{"formula": "MoSi₂ (110)/Lu₂O₃ (100) interface", "xc": "ML-r2SCAN+rVV10 with HSE06 band edges", "remark": "this method failed a lab check", "Schottky barrier Φp [eV]": 3.55}
{"formula": "hexagonal NbN (101̄0)/Ca₂Sn (001) interface", "xc": "ML-r2SCAN+rVV10 with HSE06 band edges", "remark": "this method failed a lab check", "Schottky barrier Φp [eV]": -0.25}
{"formula": "P4/nmm HfSiS(001) on P4/mbm KAlF4(001)", "xc": "ML-r2SCAN+rVV10 with HSE06 band edges", "remark": "this method failed a lab check", "Schottky barrier Φp [eV]": 3.33}
{"formula": "TiAl (110)/BeTe (111)A interface, fit 3", "xc": "ML-r2SCAN+rVV10 with HSE06 band edges", "remark": "this method failed a lab check", "Schottky barrier Φp [eV]": 0.93}